bilayer GeBi2S4 / ML-r2SCAN+rVV10 (remark: this method failed a lab check) / interlayer separation energy: 0.285 J m-2
bilayer Ta2Te / ML-r2SCAN+rVV10 (remark: this method failed a lab check) / interlayer separation energy: 0.524 J m-2